Estimates, from a fitted model

ML-estimated polycrystalline bulk modulus [gigapascals]
Cr2MgSe4 | 74
Bi2Al2CaO7 | 80
Ba0.42Ni4Sb8.7Sn3.3 | 77
Nd2Si4N6C | 150
Re3CaCs6KF21 | 27
Cr2NbSbO8 | 190
Eu0.3Gd0.7Pd3B0.48 | 140
Zr2CO | 220
Ca3Y2O6 | 110
ordered GeTe0.8S0.2 | 37
HfZrTaTi (Im-3m) | 100
Ti4AlC3 | 180
YbCo4As12 (Im-3) | 120
ZrCeCl7 | 19
PrOs2P2 | 120
NdN3 | 79
Y2Zr4Sr12O23 | 110
TmO | 150
Co2YB2C | 190
Pd2S | 140
Zr2O | 160
Mg0.98Fe0.02O2H2 | 42
Sr0.8Mg0.2ReH9 | 26
Nb0.63Zr0.37 | 130